Estimates for ideal, clean interfaces

Q: What does ML-estimated r2SCAN+rVV10 give for Pnnm CaBr2(010) on I-4 BAsO4(100)?
A: The work of separation W_sep is 0.64 J/m2.

Q: What does ML-estimated r2SCAN+rVV10 give for CoAl(110) (Pm-3m) on PaIr3(100) (Pm-3m)?
A: The work of separation W_sep is 4.72 J/m2.